To the reader: each result here is what a machine-learned model estimates the named functional would give, not a calculation or measurement. Some random noise has been added.

Modelling Mo at an interstitial site held at a vacant site bordered by one Se in substitutional positions in Ge with ML-HSE, one finds that the incremental binding energy (separate cluster and interstitial minus the combined complex, all neutral) is about 2.5 eV.
Density functional theory with ML-r²SCAN puts the relaxed separation energy per unit area for a layer of Be(0001) on a substrate of B-terminated aluminium diboride-structured NbB2(0001) with S at a coverage of 0.62 ML sandwiched between them (remark: not checked against measurements) at about 0.83 J m-2.
Checked the ML-HSE E_bind (neutral pair from neutral constituents, isolated defects minus complex) for the (As_Ge + Cd_Ge) complex in zinc blende SiGe (atomically ordered alloy) and got 1.7 eV.
We consider a $\mathrm{Ni_{Ge}}$-$\mathrm{Ag_{i}}$ pair in α-Ge, for which the ML-HSE binding energy (positive if they attract) (between neutral defects) is about 1.5 eV.
At the ML-HSE level, the association energy (neutral pair from neutral constituents, positive if bound) for Be on Ga's site next to interstitial S in CuAu-I ordered InGaAs2 (P-4m2, an ordered alloy) is 1.09 eV.
Using ML-r²SCAN+rVV10, we find that the relaxed interfacial work of separation for a layer of Pt(111) on a substrate of rhenium trioxide-structured ReO3(110) with B at an areal density of 10.7 nm^-2 sandwiched between them (remark: this method has passed no lab check, and failed one on pairs that react) is 1.5 J m-2.
For a system consisting of Sb at a site normally held by Si at the buried interface of CuS2 (relaxed from COD 9000742)-covered Si(110) (remark: an idealized interface), the ML-r²SCAN interface segregation energy (lowest-energy interface site minus semiconductor bulk site) is -0.6 eV.
We report the ML-r²SCAN+rVV10 relaxed separation work for the W(110)/TaN-terminated TaN(10-11) (tungsten carbide type) junction incorporating 3.3 N atoms per square nanometre (remark: this method has passed no lab check, and failed one on pairs that react) as 3.4 J m-2.
Method: ML-r²SCAN; property: interfacial work of separation (both surfaces relaxed, impurity retained by the one that binds it more strongly); structure: the Ir(001)/zircon-structured YVO4(100) junction incorporating 9.0e14 atoms/cm² of Cr (remark: not checked against measurements); value: 1.4 J m-2.
For bismuth at the oxygen position paired with chlorine at the oxygen position in C-type yttrium sesquioxide, ML-HSE gives the pair binding energy (isolated defects minus complex) for neutral pair from neutral constituents as 3.08 eV.
Within the ML-HSE approximation, the Eb for neutral defects (positive if bound) for the Pd–N complex (Pd_i–N_Ge) in α-germanium takes the value 1.16 eV.
For a cobalt–lithium defect pair (Co_Ge–Liᵢ) in diamond-cubic Ge (Fd3̄m, cubic), the binding energy (neutral defects, isolated defects minus complex) expected from ML-HSE is about 1.1 eV.
Checked the ML-r²SCAN+rVV10 relaxed separation work for the In(101)/cubic perovskite-structured SrMoO3(110) interface after the addition of F at 2/3 monolayer coverage (remark: this method has passed no lab check, and failed one on pairs that react) and got about 0.59 J m-2.
Evaluating the binding energy (positive if they attract) (between neutral defects) for Pd on Zr's site next to interstitial Zr in HfZrO4 (Pc, an ordered alloy) with ML-HSE gives 8.5 eV.
The ML-r²SCAN number for the impurity-modified work of separation of an overlayer of CuZn(110) on K2NiF4-structured Sr2TiO4(001) with 4.4 atoms of H per square nanometre at the buried interface (remark: not checked against measurements) is 0.65 J m-2.
For a complex of Cr at the Ge position and a Pd interstitial in zincblende Si0.5Ge0.5 (an ordered alloy), ML-HSE gives the Eb for neutral pair from neutral constituents (positive means attraction) as 1.6 eV.
The ML-HSE functional places the binding energy (positive if they attract) (between neutral defects) for Zn at an interstitial site next to O at an interstitial site in zinc-blende Si0.5Ge0.5 (F-43m, an ordered alloy) at 0.8 eV.
